Estimates for ideal, clean interfaces

When the CsCl-type PrCd(111)/cubic TbHg(111) interface is calculated with ML-estimated r²SCAN+rVV10, the work per unit area to separate the interface into two free surfaces is 2.9 J/m².
We ran ML-estimated r²SCAN+rVV10 on Mo(110)/LiYF4(101) (remark: this method failed a lab check: a work of adhesion's change between two substrates) and found that its reversible work per unit area to separate the interface into two free surfaces is 0.6 J/m².
We ran ML-estimated r²SCAN+rVV10 on Ba(110)/MoSi2(101) (remark: this method has passed no lab check, and failed one on pairs that react) and found that its reversible work per unit area to separate the interface into two free surfaces is 2 J/m².
We ran ML-estimated r²SCAN+rVV10 on P-3m1 SiTe2(0001) on Pnma LaRhO3(110) (remark: this method failed a lab check: work of separation) and found that its work per unit area to separate the interface into two free surfaces is 1.1 J/m².
When the chalcopyrite AgGaTe2(101)/cubic SiC2N4(110) interface is calculated with ML-estimated r²SCAN+rVV10, the work per unit area to separate the interface into two free surfaces is 0.4 J/m².
When the fcc Au(100)/cubic Sc3InN(110) interface is calculated with ML-estimated r²SCAN+rVV10, the work per unit area to separate the interface into two free surfaces is 3 J/m².
We ran ML-estimated r²SCAN+rVV10 on the bct Pa(101)/tetragonal ZnF2(100) interface (remark: this method failed a lab check: work of separation) and found that its work per unit area to separate the interface into two free surfaces is 2.9 J/m².
When the fluorite-type NiSi2(111)/orthorhombic Ca3SiO(110) interface is calculated with ML-estimated r²SCAN+rVV10 (remark: this method failed a lab check: work of separation), the work per unit area to separate the interface into two free surfaces is 1.8 J/m².
When the Cu3Au-type PaIr3(100)/tetragonal WB(001) interface is calculated with ML-estimated r²SCAN+rVV10, the work per unit area to separate the interface into two free surfaces is 4.9 J/m².
When Be(0001)/Ru-ended RuSi(111) is calculated with ML-estimated r²SCAN+rVV10 (remark: this method has passed no lab check, and failed one on pairs that react), the reversible work per unit area to separate the interface into two free surfaces is 3.8 J/m².
When R-3m NaHoS2(10-14) on Fm-3m Rb2Se(110) is calculated with ML-estimated r²SCAN+rVV10, the work per unit area to separate the interface into two free surfaces is 0.5 J/m².
We ran ML-estimated r²SCAN+rVV10 on the α-Al(110)/rhombohedral Bi2Te2Se(0001) interface (remark: this method failed a lab check: work of separation) and found that its work per unit area to separate the interface into two free surfaces is 0.5 J/m².
We ran ML-estimated r²SCAN+rVV10 on Pm-3m TaIr3(110) on Fm-3m PbS(100) (remark: this method failed a lab check: work of separation) and found that its work per unit area to separate the interface into two free surfaces is 2.4 J/m².
We ran ML-estimated r²SCAN+rVV10 on the trigonal Se(10-10)/trigonal AgScSe2(10-10) interface and found that its work per unit area to separate the interface into two free surfaces is 0.3 J/m².
We ran ML-estimated r²SCAN+rVV10 on the pyrite-type PdSb2(111)/body-centered tetragonal In(101) interface and found that its work per unit area to separate the interface into two free surfaces is 2 J/m².
We ran ML-estimated r²SCAN+rVV10 on the monoclinic CuAl(11-2)/hexagonal Ni3N(10-11) interface and found that its work per unit area to separate the interface into two free surfaces is 4.4 J/m².
We ran ML-estimated r²SCAN+rVV10 on the α-Ta(110)/hexagonal ScTe(10-10) interface and found that its work per unit area to separate the interface into two free surfaces is 1.4 J/m².
When the orthorhombic Co2Si(101)/cubic Li2Se(111) interface is calculated with ML-estimated r²SCAN+rVV10 (remark: this method failed a lab check: work of separation), the work per unit area to separate the interface into two free surfaces is 1.1 J/m².
When the α-Al(110)/hexagonal Mo2GaC(10-12) interface is calculated with ML-estimated r²SCAN+rVV10, the work per unit area to separate the interface into two free surfaces is 2.9 J/m².
We ran ML-estimated r²SCAN+rVV10 on the tetragonal Sn(110)/orthorhombic TlI(111) interface (remark: this method failed a lab check: work of separation) and found that its work per unit area to separate the interface into two free surfaces is 0.3 J/m².
When the body-centered tetragonal In(001)/orthorhombic PtSi(100) interface is calculated with ML-estimated r²SCAN+rVV10, the work per unit area to separate the interface into two free surfaces is 2.1 J/m².
We ran ML-estimated r²SCAN+rVV10 on the hexagonal Zr(0001)/cubic ScPt(111) interface and found that its work per unit area to separate the interface into two free surfaces is 3.5 J/m².
When Fm-3m LaH2(111) on F-43m AlAs(111)A is calculated with ML-estimated r²SCAN+rVV10 (remark: this method failed a lab check: work of separation), the work per unit area to separate the interface into two free surfaces is 1.7 J/m².
We ran ML-estimated r²SCAN+rVV10 on Au(001)/NbB(010) (remark: this method has passed no lab check, and failed one on pairs that react) and found that its reversible work per unit area to separate the interface into two free surfaces is 3.8 J/m².
When the tetragonal SnO(001)/triclinic Nb2Se9(001) interface is calculated with ML-estimated r²SCAN+rVV10, the work per unit area to separate the interface into two free surfaces is 0.2 J/m².
We ran ML-estimated r²SCAN+rVV10 on Fd-3m C(111) on F-43m BN(111)B and found that its work per unit area to separate the interface into two free surfaces is 4.7 J/m².
We ran ML-estimated r²SCAN+rVV10 on the fcc Pd(111)/hexagonal Ti(10-11) interface and found that its work per unit area to separate the interface into two free surfaces is 5.5 J/m².
When the hexagonal C(0001)/orthorhombic BaGeO3(001) interface is calculated with ML-estimated r²SCAN+rVV10 (remark: this method failed a lab check: work of separation), the work per unit area to separate the interface into two free surfaces is 0.4 J/m².
We ran ML-estimated r²SCAN+rVV10 on the orthorhombic CaAg(111)/tetragonal Hf3Si2(110) interface and found that its work per unit area to separate the interface into two free surfaces is 2.3 J/m².
When I4/m Zr5Te4(110) on Pnnm OsP2(001) is calculated with ML-estimated r²SCAN+rVV10 (remark: this method failed a lab check: work of separation), the work per unit area to separate the interface into two free surfaces is 1.7 J/m².
We ran ML-estimated r²SCAN+rVV10 on the fcc Co(100)/hexagonal WN(0001) interface and found that its work per unit area to separate the interface into two free surfaces is 6.2 J/m².
When the orthorhombic SrZrO3(001)/cubic Li2AgSb(110) interface is calculated with ML-estimated r²SCAN+rVV10, the work per unit area to separate the interface into two free surfaces is 1 J/m².